# Output of a DFT surrogate for known or invented materials

formula & theory & electron barrier [eV] \\
\hline
YVO$_{4}$(110)/Ir(001) interface & ML-r²SCAN+rVV10 with HSE06 band edges & 0.75 \\
LaAlO$_{3}$(11−20)/CuZn(110) interface & ML-r²SCAN+rVV10 with HSE06 band edges & 1.59 \\